# Output of a DFT surrogate for possibly hypothetical materials (not calculations)

Calculations on HfTaIr in Pmmn with ML-r²SCAN yield a largest site-resolved magnetic moment of 0.18 μ_B.
Calculations on aluminum orthovanadate (AlVO<sub>4</sub>) in Cc with ML-r²SCAN shifted to the HSE06 gap yield a photovoltaic efficiency limit of a 0.5 μm film from direct optical transitions of 0 %.
Calculations on SrMgSn<sub>2</sub>O<sub>6</sub> in R3 (300 K) with ML-r²SCAN yield a lattice thermal conductivity at a grain size of 100 nm of 3.7 W/m-K.
Calculations on AsCo<sub>2</sub>O<sub>6</sub> in P-31m with ML-GGA-PBEsol yield a min(E<sub>non</sub>-FM) − E<sub>FM</sub> of 4 meV per magnetic atom.
Calculations on hexagonal Nb<sub>3</sub>S<sub>4</sub>(11-20) on orthorhombic AlGaN<sub>2</sub>(100) [wurtzite (11-20)] with ML-r²SCAN+rVV10 yield a shortest distance across the interface of 2.1 Å.
Calculations on Ba<sub>2</sub>NdAlO<sub>5</sub> in P2<sub>1</sub> with ML-r²SCAN yield an integrated IR intensity (strongest peak) of 785 km/mol.
Calculations on Na<sub>9</sub>Ca<sub>9</sub>Co<sub>2</sub>BSb<sub>12</sub> in P4 with ML-r²SCAN+rVV10 and r²SCAN yield a maximum longitudinal g coefficient of 43 mV m/N.
With ML-r²SCAN, we obtain for Fe<sub>65</sub>Si<sub>63</sub> in Pm-3m a free-carrier plasma energy without interband screening of 2.0 eV.
With ML-r²SCAN, we obtain for BaMgAsF in P4/nmm a clamped-ion polarisability of 13 Å³ per formula unit.
Calculations on NaBiO2 in I4/mmm with ML-r²SCAN yield a phonon zero-point energy E<sub>ZP</sub> of 44 meV/atom.
Calculations on Sr<sub>2</sub>RhN in Immm with ML-r²SCAN+rVV10 yield an absorptive part of the interband relative permittivity at 1 eV of 10.
Calculations on Lu<sub>2</sub>Cu<sub>2</sub>O<sub>5</sub> in Pnma with ML-r²SCAN+U yield a min(E<sub>non</sub>-FM) − E<sub>FM</sub> of -13 meV per magnetic atom.
Calculations on ZnCaO<sub>2</sub> in R-3m with ML-r²SCAN+U yield a ρ of 4.2 g/cm³.
Calculations on Nb8As3PS4 in Pmn21 with ML-r²SCAN yield a resistivity–mean free path product along the best axis of 20 ×10⁻¹⁶ Ω m².
With ML-r²SCAN, we obtain for La<sub>4</sub>Nb<sub>8</sub>In<sub>9</sub>SiRu<sub>2</sub> in Pmm2 a μ<sub>0M</sub> of 0.02 T.
With ML-r²SCAN, we obtain for Ca4Pd4Sn3 in C2/c a 400–700 nm absorption cross section per volume of a sphere in water in the small-particle limit of 25 μm²/μm³.
Calculations on Ba<sub>4</sub>Sb<sub>2</sub>Te in I-42d with ML-r²SCAN+rVV10 yield a phonon free energy at 600 K of -265 meV/atom.
Calculations on CaFe<sub>3</sub>Sb<sub>2</sub>(PO<sub>4</sub>)<sub>6</sub> in R3 with ML-r²SCAN+U shifted to the HSE06 gap yield an energy at which direct absorption first reaches 10 per micrometre of 2.0 eV.
Calculations on KCaBe<sub>2</sub>(BO<sub>3</sub>)<sub>2</sub>F in Cc with ML-r²SCAN yield a summed IR intensity ΣI_IR of 9174 km/mol.
With ML-r²SCAN, we obtain for Sr<sub>2</sub>PtO<sub>4</sub> in Pbam a r2SCAN-calculated gap in the absence of spin-orbit effects of 1.2 eV.
With ML-r²SCAN, we obtain for K<sub>2</sub>CdSn in Cmcm (300 K) a median phonon group velocity (heat-carrying modes) of 1.5 km/s.
With ML-r²SCAN, we obtain for Cu4SiS4 in I-42m a maximum thickness-mode electromechanical coupling coefficient k_t² of 0.2 %.
With ML-r²SCAN with HSE06's shift, we obtain for a-Si–Nb–O–N (33.5 at.% Si, 2.1 at.% Nb, 48.3 at.% O and 16.1 at.% N) (remark: a learned potential made the glass; this method failed a lab check) an optical constant n at 633 nm of 1.67.
Calculations on Cs<sub>2</sub>BrClF<sub>8</sub> in Pccn with ML-r²SCAN yield a Debye temperature from the mean phonon frequency of 424 K.